Machine-learning estimates, not calculations

Formula  Functional  Remark  Work of separation [J/m²]
La(001) on Sc-ended ScB2(11−21) (aluminium diboride structure)  ML-estimated r²SCAN+rVV10  this method has passed no lab check, and failed one on pairs that react  1.88
P6222 NbSi2(0001) on P-3m1 SrMg2N2(0001)  ML-estimated r²SCAN+rVV10  this method failed a lab check: work of separation  1.59
LiBr(110)/TbNiSb(110)  ML-estimated r²SCAN+rVV10  -  0.65
Pm-3m RuAl(100) on Pm-3m Ti3AlN(111)  ML-estimated r²SCAN+rVV10  -  5.9
Ca(110)/MoSe$_{2}$(0001)  ML-estimated r²SCAN+rVV10  this method failed a lab check: work of separation  1.01
PdCu$_{3}$(100)/LaPb$_{3}$(100)  ML-estimated r²SCAN+rVV10  -  2.43
Ta(110)/PrScO$_{3}$(100)  ML-estimated r²SCAN+rVV10  this method failed a lab check: work of separation  2.26
Ac(111)/hexagonal MoS$_{2}$(0001)  ML-estimated r²SCAN+rVV10  this method failed a lab check: work of separation  1.36
P42/mnm IrO2(101) on Pm-3m TiIr3(100)  ML-estimated r²SCAN+rVV10  -  4.66
P4/mmm CoPt(101) on I4/mmm WSi2(101)  ML-estimated r²SCAN+rVV10  -  3.73
ScNi$_{2}$(111)/Ta$_{2}$Si(112)  ML-estimated r²SCAN+rVV10  -  4.97
cubic GeTe(100)/AlSb(110)  ML-estimated r²SCAN+rVV10  -  0.67
CaF$_{2}$(110)/Ba$_{4}$Sb$_{2}$O(001)  ML-estimated r²SCAN+rVV10  -  0.42
C2/c Pd5B2(100) on R-3c Ga2O3(01-12)  ML-estimated r²SCAN+rVV10  this method failed a lab check: work of separation  1.79
Cr$_{3}$Si(100)/Tm$_{2}$O$_{2}$S(0001)  ML-estimated r²SCAN+rVV10  this method failed a lab check: work of separation  2.2
Ta$_{5}$B$_{6}$(010)/cubic CdSe(110)  ML-estimated r²SCAN+rVV10  this method failed a lab check: work of separation  1.22
WC(10$\bar{1}$1)/Li$_{2}$Se(111)  ML-estimated r²SCAN+rVV10  this method failed a lab check: work of separation  1.34
film of Ni(001) on Cu$_{2}$O(111) (cuprite type)  ML-estimated r²SCAN+rVV10  this method failed a lab check: a work of adhesion's change between two substrates  2.59
BaAg$_{2}$(011)/TiB$_{2}$(10$\bar{1}$2)  ML-estimated r²SCAN+rVV10  -  1.93
Ta(110)/Co$_{2}$Si(001)  ML-estimated r²SCAN+rVV10  -  4.73
YGa$_{2}$(0001)/Pt$_{2}$Ge$_{3}$(100)  ML-estimated r²SCAN+rVV10  -  3.32
Cu$_{3}$NbS$_{4}$(110)/Rb$_{2}$Se(110)  ML-estimated r²SCAN+rVV10  -  1.11
Cu(111)/LaRu$_{2}$(111)  ML-estimated r²SCAN+rVV10  -  2.51
Pm-3m CoAl(110) on Fm-3m ThP(100)  ML-estimated r²SCAN+rVV10  -  2.29
NbP(001)/TaAs$_{2}$(20$\bar{1}$)  ML-estimated r²SCAN+rVV10  -  3.6
P63/mmc Er(0001) on P63mc ZnO(10-10)  ML-estimated r²SCAN+rVV10  this method failed a lab check: work of separation  3.04
P63/mmc Tm(0001) on Im-3m Mo(110)  ML-estimated r²SCAN+rVV10  -  3.61
TlBr(110)/IrF$_{3}$(01$\bar{1}$2)  ML-estimated r²SCAN+rVV10  -  1.16
P42/mnm TaO2(100) on P-62m Pt2Ge(10-11)  ML-estimated r²SCAN+rVV10  -  1.37
Nb$_{3}$Pt(110)/BaCO$_{3}$(101)  ML-estimated r²SCAN+rVV10  this method failed a lab check: work of separation  1.11
P63/mcm Hf5Si3(0001) on P6/mmm YSi2(10-11)  ML-estimated r²SCAN+rVV10  -  2.79
Bi(0001) on IrO2(100) (rutile structure)  ML-estimated r²SCAN+rVV10  this method has passed no lab check, and failed one on pairs that react  1.3